A fitted model's guesses

When a (201) slab of diarsenic trisulfide in #12 (from the bulk band edges) is calculated with ML-r2SCAN+rVV10, the ionization potential (IP) is 5.62 eV.

We ran ML-r2SCAN+rVV10 on a Cmcm TiSi2 (010)/P4/mbm Nb3B2 (100) junction (remark: this method failed a lab check) and found that its W_sep is 4.44 J/m².

We ran ML-r2SCAN+rVV10 on Ag(111) on C-ended Ti3AlC(111) (antiperovskite structure) (remark: this method failed a lab check) and found that its W_sep is 2.44 J/m².

When YRh2 in #63 is calculated with ML-PBEsol, the G is 58 GPa.

When Y6TcO12 in #148 is calculated with ML-HSE06, the clamped-ion dielectric permittivity ε(∞) is 4.43.

When an Ag3Pt gate on a-HfO2 is calculated with ML-r2SCAN (remark: a learned potential made the glass), the work of adhesion W_ad for rigid separation is 0.74 J/m².

When Cs2MgH2F2 in I4/mmm is calculated with ML-r2SCAN, the electron band mass is 0.60 m_e.

When a film of RuAl (110) on β-silicon nitride-structured Si3N4 (10−10) is calculated with ML-r2SCAN+rVV10 (remark: this method failed a lab check), the W_sep is 2.69 J/m².

We ran ML-r2SCAN on a CuNi gate on a-Al2O3 (remark: a learned potential made the glass) and found that its work of adhesion W_ad for rigid separation is 1.27 J/m².

We ran ML-HSE06 + spin-orbit coupling on InAs/SiGe (46.875% Ge), coherently strained to (001)-oriented Si0.5Ge0.5 (remark: this method failed a lab check) and found that its VBO (InAs relative to Si0.53125Ge0.46875) is 0.32 eV.

We ran ML-r2SCAN+rVV10 with HSE06 band edges on a Br-on-S substitution (Br_S) in hafnium trisulphide in #11 (remark: further charges may be stable) and found that its donor level (1+/0) above E_v is 1.87 eV.

We ran ML-r2SCAN on VPd3 on Cd2SeTe(110) and found that its interfacial energy γ is 0.58 J/m².